ML-DFT (r2SCAN) predicts that DyCo2B2 (space group I4/mmm, no. 139) has a second-order elastic constant C13 of 83 GPa. ML-r²SCAN+U gives Sr2Co2Bi2TeO11 (space group P21/c, no. 14) a second-order elastic constant C13 of 58 GPa.